Machine-learning estimates, not calculations

- SrGa4(112)/ZrPtGe(100) interface: ML-predicted r2SCAN+rVV10 W_sep 2.57 J m-2
- P63mc BeO(11-20) on F-43m InP(111)A: ML-predicted r2SCAN+rVV10 W_sep 0.41 J m-2
- V3Ge(110)/Zr2InN(10-10) interface: ML-predicted r2SCAN+rVV10 W_sep 2.92 J m-2
- Ir(001) bonded to Si-terminated 312 MAX-type Ti3SiC2(0001): ML-predicted r2SCAN+rVV10 (remark: this method has passed no lab check, and failed one on pairs that react) W_sep 6.05 J m-2
- Pb(111) bonded to TiO2-terminated cubic perovskite-type SrTiO3(001): ML-predicted r2SCAN+rVV10 (remark: this method failed a lab check: a work of adhesion's change between two substrates) W_sep 0.56 J m-2
- ScPt(110)/K2PdCl6(110) interface: ML-predicted r2SCAN+rVV10 (remark: this method failed a lab check: work of separation) W_sep 2 J m-2
- Ba(110) bonded to sinoite-type Si2N2O(010): ML-predicted r2SCAN+rVV10 (remark: this method failed its lab check) W_sep 2.15 J m-2
- ErMg(110)/WN(10-10) interface: ML-predicted r2SCAN+rVV10 W_sep 3.26 J m-2
- ThIr5(11-21)/Cd(0001) interface: ML-predicted r2SCAN+rVV10 W_sep 2.76 J m-2
- t-HfO2(001)/Cs2TeCl6(110) interface: ML-predicted r2SCAN+rVV10 W_sep 0.44 J m-2
- RuAl(110) bonded to paratellurite-type TeO2(101): ML-predicted r2SCAN+rVV10 (remark: this method failed a lab check: a work of adhesion's change between two substrates) W_sep 1.25 J m-2
- Mo3Ge(100)/SrTe(100) interface: ML-predicted r2SCAN+rVV10 (remark: this method failed a lab check: work of separation) W_sep 1.31 J m-2
- Au(111) bonded to fluorite-type SrF2(110): ML-predicted r2SCAN+rVV10 (remark: this method failed a lab check: a work of adhesion's change between two substrates) W_sep 0.43 J m-2
- TaAs(001)/Pd3Te2(010) interface: ML-predicted r2SCAN+rVV10 W_sep 1.45 J m-2
- CaSe(100)/SrN6(001) interface: ML-predicted r2SCAN+rVV10 W_sep 0.45 J m-2
- NdTe(100)/BP(100) interface: ML-predicted r2SCAN+rVV10 (remark: this method failed a lab check: work of separation) W_sep 2.06 J m-2